Cr1 N1 O9 Rb1 U1 (P2$_1$/c) was studied in ML-r²SCAN, where its shear modulus equals 10.0 GPa.
a tetragonal ZnP$_2$(001)/monoclinic TiS$_3$(001) junction was studied in ML-r2SCAN+rVV10 with HSE06 band edges, where its valence offset (film less substrate) equals 0.26 eV.
P6/mmm ScB2(11-20) on Pnma SrY2O4(001) was studied in ML-r2SCAN+rVV10 (remark: this method failed a lab check), where its work of separation equals 1.94 J/m².
Fe2 Ge1 Sn1 (P3m1) was studied in ML-r²SCAN, where its bulk modulus equals 96 GPa.